Rough figures, taken from calculations and perturbed at random.

Checked the approximate PBE0 metastable triple acceptor level (2−/3−) above E$_{v}$ for an Al-site vacancy in rhombohedral perovskite lanthanum aluminate and got about 1.06 eV.
For PtTeSe on WSi2N4 (remark: this method failed a lab check: barrier for holes), the approximate r²SCAN+rVV10 with HSE06 band edges VBM of WSi$_{2}$N$_{4}$ relative to PtTeSe is about 0.20 eV.
The approximate r²SCAN+rVV10 with HSE06 band edges prediction for the CBM of SrCN$_{2}$ relative to PbTiO$_{3}$ of R-3m SrCN2(01-12) on P4mm PbTiO3(100) is about 1.61 eV.
Property: E$_{rel}$ (Ga site, GaN interior, main interface site = 0); system: In in place of Al or Ga at the interface of AlN on GaN(0001) (2.85×10¹⁴ per cm²); approximate r2SCAN value: about 0.1 eV.
In the approximate r²SCAN+rVV10 description of the monolayer MoSe$_{2}$/Cu$_{3}$Au(111) interface, the unrelaxed separation energy per unit area is about 1.01 J/m^2.
This section concerns a complex of a Mg-for-Ga substitution and a Se-for-As substitution in gallium arsenide, whose E$_{b}$ for neutral pair from neutral constituents (> 0 is attractive) in approximate HSE06 is about 1.9 eV.
In this work, the acceptor level (0/−) above E$_{v}$ for a complex of a Ba-for-Hf substitution and a Sc-for-Hf substitution in monoclinic hafnium oxide (remark: the host may rearrange around Ba_Hf–Sc_Hf(0); the host may rearrange around Ba_Hf–Sc_Hf(-1)) at the approximate PBE0 level is about 0.9 eV.
Here the E$_{b}$ for neutral pair from neutral constituents (> 0 is attractive) for Al on Zr's site next to Ga on Zr's site in monoclinic ZrO2 (P21/c) is given by approximate HSE06 as about 1.5 eV.
Note on S substituting for Si in atomic layer 2 of the interface between amorphous Ti$_{0.50}$Si$_{0.50}$ and Si (site 1, coordinated by 1 Ti and 4 Si, sample 11): change in electron Schottky barrier height with approximate HSE06 + spin-orbit coupling is about -0.15 eV.
For a crystalline VAlC$_{2}$ electrode on HfO$_{2}$ (remark: a learned potential made the glass), we find the approximate r2SCAN unrelaxed interfacial separation energy per unit area to be about 3.2 J/m^2.
Note on Mg substituting for Ge or Si at the Si$_{0.5}$Ge$_{0.5}$/Si(111) heterointerface (1.95×10¹⁴ atoms/cm²) (remark: the alloy is an ordered stand-in): segregation energy from bulk Si with approximate r2SCAN is -0.48 eV.
Here the double donor level (2+/+) above E$_{v}$ for Sn on Ga's site next to interstitial N in wurtzite GaN (P63mc) is given by approximate r2SCAN as 0.81 eV.
Result for In_Ge or In_Si at the Ge/Si$_{0.25}$Ge$_{0.75}$(001) heterointerface (1.59×10¹⁴ atoms/cm²) (remark: the alloy is an ordered stand-in), approximate r2SCAN level, site energy when replacing a host atom in the second germanium atomic layer, with the main interface site taken as zero: -0.03 eV.
Approximate HSE06 triple donor level (3+/2+) above E$_{v}$ for a complex of a vanadium-for-Si substitution and a C interstitial in 4H-silicon carbide: about 0.4 eV.
With exchange and correlation described by approximate HSE06, the energy barrier for three-dimensional migration for diffusion of Si-site B via Si vacancies in 3C-silicon carbide (F$\bar{4}$3m, #216, neutral charge state, unpaired electrons: 1) is 7.47 eV.
The approximate HSE06 prediction for the acceptor level (0/−) above E$_{v}$ of As on N's site next to Be on Ga's site in wurtzite GaN (P63mc) (remark: As_N–Be_Ga can rearrange into a lower defect) is 1.15 eV.
